Estimates for ideal, clean interfaces

Task: estimate the ML-estimated r2SCAN+rVV10 result for NbRu (110) on top of BaMg2P2 (10-11) (remark: this method failed a lab check: work of separation).
Answer: W_sep 1.7 J/m²

Task: estimate the ML-estimated r2SCAN+rVV10 result for cesium (110) on top of CuAu3 (100).
Answer: W_sep 1.1 J/m²

Q: What does ML-estimated r2SCAN+rVV10 give for Cu3Au (111) on top of LaPt2 (111)?
A: The W_sep is 3 J/m².

Task: estimate the ML-estimated r2SCAN+rVV10 result for Pd3S (001) on top of NdPt2 (100).
Answer: W_sep 3.1 J/m²

Task: estimate the ML-estimated r2SCAN+rVV10 result for sodium (111) on top of actinium oxychloride (001) (remark: this method failed a lab check: work of separation).
Answer: W_sep 0.1 J/m²

Task: estimate the ML-estimated r2SCAN+rVV10 result for vanadium aluminum carbide (0001) on top of actinium (100).
Answer: W_sep 2.6 J/m²

Q: What does ML-estimated r2SCAN+rVV10 give for Gd2BiO2 (001) on top of ZrRu (111)?
A: The W_sep is 3.3 J/m².

Task: estimate the ML-estimated r2SCAN+rVV10 result for copper (110) on top of neodymium monoselenide (100).
Answer: W_sep 1.7 J/m²

Task: estimate the ML-estimated r2SCAN+rVV10 result for zirconium disulfide (0001) on top of rhombohedral gallium oxide (0001).
Answer: W_sep 0.4 J/m²

Q: What does ML-estimated r2SCAN+rVV10 give for iridium (110) on top of rhodium silicide (111)?
A: The W_sep is 4.5 J/m².

Task: estimate the ML-estimated r2SCAN+rVV10 result for Fddd TiSi2(111) on Im-3m Na(110).
Answer: W_sep 1.2 J/m²

Q: What does ML-estimated r2SCAN+rVV10 give for rubidium selenide (111) on top of silicon diselenide (100)?
A: The W_sep is 0.2 J/m².

Task: estimate the ML-estimated r2SCAN+rVV10 result for platinum diselenide (0001) on top of iridium oxide (100).
Answer: W_sep 0.7 J/m²

Task: estimate the ML-estimated r2SCAN+rVV10 result for platinum silicide (101) on top of tantalum disilicide (0001).
Answer: W_sep 3.3 J/m²

Q: What does ML-estimated r2SCAN+rVV10 give for TiGa3 (112) on top of scandium arsenide (100)?
A: The W_sep is 1.4 J/m².

Q: What does ML-estimated r2SCAN+rVV10 give for CuAl (10-1) on top of rhenium (10-11)?
A: The W_sep is 4.2 J/m².